compound & symmetry & theory & n (E ∥ c, λ = 589 nm) \\
\hline
H$_{2}$O$_{4}$S & No. 19 & ML-r²SCAN+rVV10 shifted to the HSE06 gap & 1.54 \\
BeSe$_{2}$Sr & No. 31 & ML-r²SCAN shifted to the HSE06 gap & 2.39 \\
HgK$_{2}$Sb$_{2}$Sn & No. 156 & ML-r²SCAN+rVV10 shifted to the HSE06 gap & 3.47 \\
HSe$_{3}$TlU & No. 63 & ML-r²SCAN+rVV10 shifted to the HSE06 gap & 3.22 \\
LiNbN2 & P-3m1 & ML-r²SCAN shifted to the HSE06 gap & 2.95 \\
As1 Cl1 I2 K1 O5 Rh3 & R3m, no. 160 & ML-r²SCAN shifted to the HSE06 gap & 2.43 \\
Cs2ZnH4 & Pnma & ML-r²SCAN+U+rVV10 shifted to the HSE06 gap & 1.79 \\
C$_{9}$H$_{9}$N$_{3}$O$_{6}$ & No. 2 & ML-r²SCAN+rVV10 shifted to the HSE06 gap & 1.76 \\
MnS$_{2}$ & No. 194 & ML-r²SCAN+rVV10 shifted to the HSE06 gap & 3.71 \\
FI & No. 63 & ML-r²SCAN+rVV10 shifted to the HSE06 gap & 2.59 \\
Rb$_{2}$Se$_{3}$Ti & No. 63 & ML-r²SCAN+rVV10 shifted to the HSE06 gap & 2.98 \\
SrZr3N3S2F & Amm2 & ML-r²SCAN shifted to the HSE06 gap & 2.49 \\
BaScON & Pca21 & ML-r²SCAN shifted to the HSE06 gap & 2.27 \\
BaCo$_{4}$O$_{7}$Sc & No. 2 & ML-r²SCAN+U shifted to the HSE06 gap & 2.30 \\
CoNiO$_{6}$Sn$_{2}$ & No. 148 & ML-r²SCAN+U shifted to the HSE06 gap & 2.02 \\
CsTl(CrO4)2 & R32 & ML-r²SCAN shifted to the HSE06 gap & 2.06 \\
Ag$_{2}$CaO$_{4}$Ti & No. 121 & ML-r²SCAN shifted to the HSE06 gap & 2.07 \\
BBaF$_{5}$ & No. 31 & ML-r²SCAN+rVV10 shifted to the HSE06 gap & 1.44 \\
La6Yb2H13N3 & I-4 & ML-r²SCAN shifted to the HSE06 gap & 2.98 \\
Cs$_{2}$Se$_{6}$Sn$_{3}$U & No. 69 & ML-r²SCAN+rVV10 shifted to the HSE06 gap & 2.94 \\
O$_{11}$Te$_{2}$V$_{2}$ & No. 15 & ML-r²SCAN shifted to the HSE06 gap & 2.22 \\
CoN$_{5}$Sr$_{6}$ & No. 193 & ML-r²SCAN shifted to the HSE06 gap & 2.70 \\
Br$_{4}$Cl$_{8}$HfPuRb$_{4}$ & No. 1 & ML-r²SCAN+U shifted to the HSE06 gap & 1.81 \\
Na2NpBr6 & P42/mnm & ML-r²SCAN+rVV10 shifted to the HSE06 gap & 1.85 \\
AgO$_{6}$Pt$_{2}$Rh & No. 148 & ML-r²SCAN shifted to the HSE06 gap & 2.82 \\
Cs3NbPoSe3 & R3m & ML-r²SCAN shifted to the HSE06 gap+SOC & 2.51 \\
Y3NpO8 & Cmcm & ML-r²SCAN shifted to the HSE06 gap & 2.25 \\
Eu$_{2}$Fe$_{2}$NbO$_{16}$V$_{3}$ & No. 12 & ML-r²SCAN shifted to the HSE06 gap & 2.19 \\
SrSnZn2O2S2 & P3m1 & ML-r²SCAN shifted to the HSE06 gap & 2.23 \\
C$_{7}$H$_{9}$FO$_{3}$ & No. 19 & ML-r²SCAN+rVV10 shifted to the HSE06 gap & 1.62 \\
GeO$_{5}$PbZr & No. 15 & ML-r²SCAN shifted to the HSE06 gap & 2.12 \\
CeCuO$_{8}$V$_{2}$ & No. 119 & ML-r²SCAN+U shifted to the HSE06 gap & 2.49 \\